Approximate values from a learned model for known or invented materials (not simulated directly):

At the ML-DFT (r2SCAN) level, Sc6SiLa (space group Pm-3, no. 200) shows a plasma frequency of 1.9 eV.
At the ML-DFT (r2SCAN) level, YInGe (space group Cmcm, no. 63) shows a plasma frequency of 4.5 eV.
At the ML-DFT (r2SCAN) level, Co2HfGe (space group Fm-3m, no. 225) shows a plasma frequency of 3.2 eV.
At the ML-DFT (r2SCAN) level, Ba5SrMg4 (space group P4/mmm) shows a plasma frequency of 2.7 eV.
According to ML-DFT (r2SCAN), Ba3Ca3Hf12ZrZnAu4 (space group P3m1) has a plasma frequency of 2.2 eV.
At the ML-DFT (r2SCAN) level, TiMnZnGa (space group Pmmm, no. 47) shows a plasma frequency of 3.8 eV.
At the ML-DFT (r2SCAN) level, TmNi2B2 (space group C2/c, no. 15) shows a plasma frequency of 3.5 eV.
At the ML-DFT (r2SCAN) level, IrCuGa2 (space group Cmme) shows a plasma frequency of 1.8 eV.